# Neural-network predictions (not first-principles results)

We ran ML-r²SCAN with HSE06's shift on melt-quenched amorphous Ba0.89Nb0.11O1.17 (remark: a learned potential made the glass; this method failed a lab check) and found that its estimated Tauc gap is 3.81 eV.